This document contains no calculations or measurements, only machine-learned estimates of what each named method would give. Some random noise has been added.

For the relaxed work of adhesion of Sr-ended SrHfO3(010) (orthorhombic perovskite structure) coated with Ir(111), with 2/3 ML of P at the boundary (remark: not checked against measurements), ML-estimated r2SCAN yields 0.3 J/m2.
Q: What is the ML-estimated r2SCAN relaxed film-substrate work of separation for a layer of RuAl(110) on a substrate of NaCl(110) (rock salt structure) with 3.7 atoms of B per square nanometre sandwiched between them (remark: not checked against measurements)? A: 0.5 J/m².
If ML-estimated r2SCAN is used for a film of Tl(0001) on TaN-ended TaN(11-21) (ε-TaN structure) with Mg at an areal density of 1.9 nm^-2 at the interface (remark: not checked against measurements), the resulting separation energy per unit area (after relaxation, impurity kept on the side that minimizes the energy) is about 1.07 J/m².
For Fe(110) on Co2Si-type Ni2Si(210) with Zr at a coverage of 0.18 ML trapped beneath the film (remark: not checked against measurements), the ML-estimated r2SCAN relaxed interfacial work of separation is about 3.13 J/m².
